A fitted model's guesses for possibly hypothetical materials.

crystal & method & remark & effective work function [eV] \\
\hline
a-SiO$_{2}$ covered by CaSc & ML-r2SCAN meta-GGA & a learned potential made the glass; this method failed a lab check & 3.0 \\
a-ZrO$_{2}$ covered by Co$_{3}$Hf & ML-r2SCAN meta-GGA & a learned potential made the glass; this method failed a lab check & 4.0 \\
Pd3Sr on amorphous Al2O3 & ML-r2SCAN meta-GGA & a learned potential made the glass; this method failed a lab check & 3.9 \\
a-ZrO$_{2}$ covered by largely disordered MgCr, interfacial oxygen 7 nm⁻² & ML-r2SCAN meta-GGA & a learned potential made the glass; this method failed a lab check & 3.5 \\
Ta3Cr on amorphous HfSiO4 & ML-r2SCAN meta-GGA & a learned potential made the glass; this method failed a lab check & 4.1 \\
a-ZrO$_{2}$ covered by largely disordered Ta$_{3}$Ga & ML-r2SCAN meta-GGA & a learned potential made the glass; this method failed a lab check & 3.8 \\
a-Al$_{2}$O$_{3}$ covered by crystalline HfZrN$_{2}$, interfacial oxygen 2 nm⁻² & ML-r2SCAN meta-GGA & a learned potential made the glass; this method failed a lab check & 3.9 \\
a-Al$_{2}$O$_{3}$ covered by CuSc & ML-r2SCAN meta-GGA & a learned potential made the glass; this method failed a lab check & 3.5 \\
a-ZrO$_{2}$ covered by AgNi & ML-r2SCAN meta-GGA & a learned potential made the glass; this method failed a lab check & 4.1 \\
a-Al$_{2}$O$_{3}$ covered by Ti$_{3}$Ba & ML-r2SCAN meta-GGA & a learned potential made the glass; this method failed a lab check & 3.2 \\
a-SiO$_{2}$ covered by Pb$_{3}$Mo & ML-r2SCAN meta-GGA & a learned potential made the glass; this method failed a lab check & 3.9 \\
a-HfO$_{2}$ covered by crystalline WZrN$_{2}$, interfacial oxygen 7 nm⁻² & ML-r2SCAN meta-GGA & a learned potential made the glass; this method failed a lab check & 4.6 \\
a-HfO$_{2}$ covered by largely disordered Ta$_{3}$Ca & ML-r2SCAN meta-GGA & a learned potential made the glass; this method failed a lab check & 3.4 \\
a-HfO$_{2}$ covered by SrW, interfacial oxygen 4.5 nm⁻² & ML-r2SCAN meta-GGA & a learned potential made the glass; this method failed a lab check & 3.3 \\
AgAu on amorphous Al2O3 & ML-r2SCAN meta-GGA & a learned potential made the glass; this method failed a lab check & 4.4 \\
a-Al$_{2}$O$_{3}$ covered by Pt$_{3}$Mo, interfacial oxygen 2 nm⁻² & ML-r2SCAN meta-GGA & a learned potential made the glass; this method failed a lab check & 5.3 \\
a-ZrO$_{2}$ covered by crystalline VTaN$_{2}$ & ML-r2SCAN meta-GGA & a learned potential made the glass; this method failed a lab check & 3.6 \\
a-ZrO$_{2}$ covered by Ba$_{3}$La & ML-r2SCAN meta-GGA & a learned potential made the glass; this method failed a lab check & 3.6 \\
a-Al$_{2}$O$_{3}$ covered by AlFe & ML-r2SCAN meta-GGA & a learned potential made the glass; this method failed a lab check & 3.6 \\
PbSc on amorphous Al2O3 & ML-r2SCAN meta-GGA & a learned potential made the glass; this method failed a lab check & 3.5 \\
a-ZrO$_{2}$ covered by Mo$_{3}$Sr & ML-r2SCAN meta-GGA & a learned potential made the glass; this method failed a lab check & 3.5 \\
a-HfSiO$_{4}$ covered by CaNi & ML-r2SCAN meta-GGA & a learned potential made the glass; this method failed a lab check & 3.7 \\
largely disordered IrSr on amorphous Al2O3 with 2 O/nm² between them & ML-r2SCAN meta-GGA & a learned potential made the glass; this method failed a lab check & 3.2 \\
a-Al$_{2}$O$_{3}$ covered by CaTi & ML-r2SCAN meta-GGA & a learned potential made the glass; this method failed a lab check & 3.3 \\